Estimated by a model fitted to DFT

* monoclinic HfO2 [P21/c], aluminum-lutetium pair (Al_Hf–Lu_Hf): estimated HSE06 hybrid DFT (remark: shallow levels aren't counted) transition level above valence band (0/-2) 1.43 eV
* beta-Si3N4, carbon-calcium pair (C_Si–Ca_Si): surrogate HSE06 hybrid DFT (remark: shallow levels aren't counted) transition level above valence band (-2/-4) 5.1 eV
* HfZrO4 [Pc], Mg on Zr's site next to interstitial H, an ordered alloy: ML-HSE06 hybrid DFT (remark: shallow levels aren't counted) transition level above valence band (-1/-3) 4.44 eV
* corundum (Al2O3), lanthanum-chromium pair (La_Al–Cr_i): ML-predicted HSE06 hybrid DFT (remark: shallow levels aren't counted) transition level above valence band (+2/+1) 3.56 eV
* wurtzite AlN [P63mc], magnesium-phosphorus pair (Mg_Al–P_N): surrogate HSE06 hybrid DFT (remark: shallow levels aren't counted) transition level above valence band (+2/+1) 0.8 eV
* 4H-SiC [P63mc], chlorine-scandium pair (Cl_C–Sc_Si): ML-predicted HSE06 hybrid DFT (remark: shallow levels aren't counted) transition level above valence band (+1/0) 2.6 eV
* B1 MgO, iron-germanium pair (Fe_Mg–Ge_Mg): ML-predicted HSE06 hybrid DFT (remark: shallow levels aren't counted) transition level above valence band (+3/+2) 2.49 eV
* wurtzite GaN [P63mc], lanthanum-chromium pair (La_Ga–Cr_i): ML-HSE06 hybrid DFT (remark: shallow levels aren't counted) transition level above valence band (+2/+1) 1.75 eV
* Si-I, manganese-manganese pair (Mn_i–Mn_i): estimated HSE06 hybrid DFT (remark: shallow levels aren't counted) transition level above valence band (+2/+1) 0.69 eV
* rhombohedral LaAlO3 [R-3c], N on O's site next to interstitial Cu: surrogate HSE06 hybrid DFT (remark: shallow levels aren't counted) transition level above valence band (+1/0) 2.55 eV
* BN [F-43m], O on N's site next to P on B's site: surrogate HSE06 hybrid DFT (remark: shallow levels aren't counted) transition level above valence band (+3/+1) 2.04 eV
* rutile SnO2, fluorine-titanium pair (F_O–Ti_Sn): estimated HSE06 hybrid DFT (remark: shallow levels aren't counted) transition level above valence band (+2/+1) 0.06 eV
* quartz (SiO2) [P3221], germanium-copper pair (Ge_Si–Cu_i): ML-estimated HSE06 hybrid DFT (remark: shallow levels aren't counted) transition level above valence band (+2/+1) 1.32 eV
* 2H-MoS2 [P63/mmc], Cl on S's site next to O on S's site: surrogate HSE06 hybrid DFT (remark: shallow levels aren't counted) transition level above valence band (+1/0) 0.88 eV
* bixbyite In2O3, copper-molybdenum pair (Cu_In–Mo_In): ML-HSE06 hybrid DFT (remark: shallow levels aren't counted) transition level above valence band (+2/+1) 0.96 eV
* Ge-I, zinc–vacancy pair (Zn_Ge–V_Ge): ML-predicted HSE06 hybrid DFT (remark: shallow levels aren't counted) transition level above valence band (-2/-3) 0.64 eV
* tetragonal GeO2, beryllium-magnesium pair (Be_Ge–Mg_Ge): ML-estimated HSE06 hybrid DFT (remark: shallow levels aren't counted) transition level above valence band (+1/0) 0.14 eV
* fluorite CeO2, rhenium-iron pair (Re_Ce–Fe_i): ML-HSE06 hybrid DFT (remark: shallow levels aren't counted) transition level above valence band (+1/0) 2.88 eV
* diamond (C), yttrium-cobalt pair (Y_C–Co_i): ML-predicted HSE06 hybrid DFT (remark: shallow levels aren't counted) transition level above valence band (0/-1) 4.92 eV
* monoclinic ZrO2 [P21/c], As on O's site next to Ti on Zr's site: surrogate HSE06 hybrid DFT (remark: shallow levels aren't counted) transition level above valence band (+7/+5) 0.85 eV
* sinoite (Si2N2O), boron-potassium pair (B_Si–K_i): ML-predicted HSE06 hybrid DFT (remark: shallow levels aren't counted) transition level above valence band (+1/0) 0.62 eV
* monoclinic InGaZnO4 (indium gallium zinc oxide) [P2/m], gallium-iron pair (Ga_Zn–Fe_i), ordered alloy phase: ML-predicted HSE06 hybrid DFT (remark: shallow levels aren't counted) transition level above valence band (+2/+1) 2.27 eV
* zircon-type ZrSiO4, titanium-vacancy pair (Ti_Si–V_Si): ML-HSE06 hybrid DFT (remark: shallow levels aren't counted) transition level above valence band (-1/-4) 2.94 eV
* zinc-blende SiGe [F-43m], Pd on Si's site next to Sb on Si's site, an ordered alloy: estimated HSE06 hybrid DFT (remark: shallow levels aren't counted) transition level above valence band (0/-1) 0.8 eV
* Cu2O [Pn-3m], Ga on Cu's site next to P on Cu's site: ML-estimated HSE06 hybrid DFT (remark: shallow levels aren't counted) transition level above valence band (+2/+1) 0.84 eV
* zircon-type HfSiO4, silver-vacancy pair (Ag_Hf–V_O): estimated HSE06 hybrid DFT (remark: shallow levels aren't counted) transition level above valence band (0/-1) 1.48 eV
* zinc-blende GaP, tantalum-hydrogen pair (Ta_Ga–H_i): estimated HSE06 hybrid DFT (remark: shallow levels aren't counted) transition level above valence band (+3/+1) 0.2 eV
* sphalerite ZnTe, carbon-sodium pair (C_Zn–Na_Zn): ML-estimated HSE06 hybrid DFT (remark: shallow levels aren't counted) transition level above valence band (-1/-3) 2.13 eV
* monoclinic Ga2O3, nitrogen-phosphorus pair (N_O–P_Ga): surrogate HSE06 hybrid DFT (remark: shallow levels aren't counted) transition level above valence band (+2/+1) 1.05 eV
* CuAu-I ordered InGaAs2 [P-4m2], Al on Ga's site next to Cu on In's site, an ordered alloy: ML-estimated HSE06 hybrid DFT (remark: shallow levels aren't counted) transition level above valence band (0/-1) 0.08 eV
* 2H-WSe2 [P63/mmc], nitrogen-tellurium pair (N_Se–Te_Se): ML-HSE06 hybrid DFT (remark: shallow levels aren't counted) transition level above valence band (0/-1) 0.32 eV
* wurtzite ZnO, iron-hydrogen pair (Fe_i–H_i): surrogate HSE06 hybrid DFT (remark: shallow levels aren't counted) transition level above valence band (+2/+1) 1.88 eV